About these data: all values are estimated by a machine-learned model of the named method and are neither calculated nor measured. Some random noise has been added.

For a complex of an extra W atom on the monolayer and the C_Mo substitutional defect at nearest-neighbour separation in 1L MoSe2, we find the ML-estimated HSE06 neutral binding energy (referenced to the two isolated neutral defects, positive if pairing is favoured) to be 5.6 eV.
For H on S's site next to interstitial Pd in 2H-MoS2 (P63/mmc), the association energy for neutral defects (positive means attraction) at the ML-estimated HSE06 level of theory is about 1.7 eV.
The ML-estimated HSE06 functional places the complex binding energy (energy cost of separating the pair) for neutral defects for Cu on Si's site next to Ge on Si's site in α-quartz SiO2 (P3221) at about 1.1 eV.
The short answer is that the ML-estimated HSE06 E_b (neutral defects, > 0 is attractive) for a nearest-neighbor Br_S–Fe_i pair in cubic ZnS is about 0.64 eV.
ML-estimated HSE06 puts the association energy (positive if bound) for neutral pair from neutral constituents for C on N's site next to S on N's site in BN (F-43m) at about 4.8 eV.
Our ML-estimated HSE06 estimate of the binding energy of the complex for neutral defects (positive = bound) for substitutional B on the Be site next to Ti at an interstitial site in wurtzite beryllium monoxide is 0.6 eV.
The ML-estimated HSE06 result for the binding energy (positive if they attract) (between neutral defects) of a vacancy of Ga next to Br on As's site in CuAu-I ordered InGaAs2 (P-4m2, an ordered alloy) is 2.5 eV.
ML-estimated HSE06 binding energy for neutral pair from neutral constituents (> 0 is attractive) for the Cl_O–Pt_i center in rutile TiO2: about -0.2 eV.
For a Br dopant on an As site neighboring a Cl dopant on an As site in cubic boron monoarsenide (#216), the ML-estimated HSE06 binding energy of the complex for neutral defects (positive = bound) is 0.8 eV.
Evaluating the binding energy Eb (neutral pair from neutral constituents, energy released on pairing) for an Au_Al-Ru_La pair in rhombohedral lanthanum aluminate with ML-estimated HSE06 gives about 0.60 eV.
The pair binding strength (energy by which the neutral pair lies below its separate neutral constituents) obtained with ML-estimated HSE06 for an added O atom on top of the layer and one Ga atom in place of a host Mo atom on neighbouring sites in 1L MoSe2 is 1.59 eV.
ML-estimated HSE06 complex binding energy (neutral defects, > 0 is attractive) for a lithium-on-copper substitution next to a vacancy on the oxygen sublattice (LiCu–VO) in cuprite (Cu2O): about -0.3 eV.
At the ML-estimated HSE06 level, the binding energy (neutral defects, positive = bound) for the Sc-Cr pair (Sc_i–Cr_Ga) in GaN (gallium nitride) is about 0.9 eV.
When a beryllium–aluminum defect pair (Be_Ga–Alᵢ) in wurtzite GaN is treated with ML-estimated HSE06, the binding energy (positive if they attract) (between neutral defects) is 5.0 eV.
The table lists the ML-estimated HSE06 binding energy (positive if they attract) (between neutral defects) for O-site Bi paired with a Mn interstitial (Bi(O)–Mn(i)) in ceria (CeO2) as 1.9 eV.
In this work, the pair binding energy (neutral defects, positive = bound) for the Wᵢ–Niᵢ center in antiferrodistortive SrTiO₃ at the ML-estimated HSE06 level is 0.7 eV.
